At the ML-r2SCAN level, RaSr2F6 (I4/mmm) shows a vibrational free energy at 200 K of 17 meV per atom.